Ga2Si2O7 in P4_122 was studied in ML-DD-RSH-CAM with spin-orbit coupling, where its estimated energy band gap equals 7.99 eV.

Bi2CO in R-3m was studied in ML-HSE06, where its estimated energy band gap equals 0.00 eV.

Within ML-HSE06, BaCs2SiS4 in I-42m is found to have an estimated energy band gap of 4.01 eV.

CdGaGePSe2 in Pna2_1 was studied in ML-HSE06, where its estimated energy band gap equals 1.73 eV.